Surrogate-model predictions

P63/mmc Zr(0001) on Pa-3 PtP2(110) was studied in ML-predicted r2SCAN+rVV10 (remark: this method failed a lab check: work of separation), where its work of separation equals 4.1 J/m².